Machine-learning estimates for real and hypothetical materials (not first-principles results).

Calculations on Se vacancy in WMo3Se8 (P-6m2) with ML-r²SCAN+rVV10 with HSE06 band edges (remark: further charges may be stable) yield a (0/1−) CTL above the VBM of 0.8 eV. Calculations on an Al dopant on a Ge site in ordered MgSn0.5Ge0.5P2 (I-4) with ML-r²SCAN with HSE06 band edges (remark: further charges may be stable) yield a (0/1−) CTL above the VBM of 0.2 eV. With ML-HSE, we obtain for a N dopant on an O site in Nb2Ca2O7 (P-1) (remark: further charges may be stable) a (0/1−) CTL above the VBM of 2.1 eV. Calculations on an O dopant on a N site in GaSi3N5 (Pm) with ML-HSE (remark: further charges may be stable) yield a (0/1−) CTL above the VBM of 3.8 eV.